Surrogate-model predictions

Formula	Space group	System	Theory	Result
SiC	F-43m	Ti migration by the interstitial mechanism, 3C, charge +2	ML-predicted r2SCAN	activation energy for migration 2.43 eV
HfO2	Pca21	substitutional Lu on the Hf sublattice paired with a Mg atom occupying a Hf site	surrogate HSE06	binding energy associated with Lu_Hf(-1) + Mg_Hf(-2) → Lu_Hf–Mg_Hf(-3) -0.27 eV